Values estimated by a neural network for known or invented materials:

With ML-DFT-HSE06, we obtain for Tl3BeCl5 in I4/mcm a predicted least direct gap of 4.5 eV. With ML-DFT-HSE06, we obtain for Cd2GeTe4 in No. 111 a predicted least direct gap of 1.0 eV. Calculations on N20H18O in No. 147 with ML-DFT-HSE06 yield a predicted least direct gap of 5.8 eV. Calculations on K6SbO5Br in F-43m with ML-r²SCAN+rVV10 yield a predicted least direct gap of 1.7 eV. Calculations on CdNa6S4 in No. 137 with ML-DFT-r2SCAN yield a predicted least direct gap of 2.6 eV. With ML-r²SCAN+rVV10, we obtain for TcCs2Cl6 in No. 194 a predicted least direct gap of 2.1 eV. Calculations on NbAlO4 in No. 109 with ML-r²SCAN+U yield a predicted least direct gap of 2.7 eV. Calculations on YSrSi2O8 in No. 15 with ML-DFT-HSE06 yield a predicted least direct gap of 2.6 eV. Calculations on SrSi2NiBi2Te6 in No. 62 with ML-DFT-r2SCAN yield a predicted least direct gap of 0.7 eV. With ML-r²SCAN+rVV10, we obtain for C12H18O5 in No. 2 a predicted least direct gap of 4.0 eV. With ML-DFT-HSE06, we obtain for NiZnCa2O4 in No. 91 a predicted least direct gap of 4.3 eV. With ML-DFT-HSE06, we obtain for SnBi2K2S6 in No. 12 a predicted least direct gap of 2.3 eV.